Estimates for ideal, clean interfaces

* Nb(110) on B-ended ReB2(0001) (rhenium diboride structure): ML-predicted r²SCAN+rVV10 (remark: this method has passed no lab check, and failed one on pairs that react) work of interfacial separation per unit area 4.83 J m⁻²
* BaTiO₃(112̄0) (R3m) covered by Sc₅Ge₃(101̄0) (P6₃/mcm): ML-predicted r²SCAN+rVV10 (remark: this method failed a lab check: work of separation) interface separation energy 2.35 J m⁻²